SrAgAuGeSe4 in C2, no. 5, at 300 K / ML-r2SCAN+rVV10 / isotopically pure lattice thermal conductivity 0.59 W/mK
ErGaS3 in Pnma, no. 62, at 300 K / ML-r2SCAN / isotopically pure lattice thermal conductivity 2.87 W/mK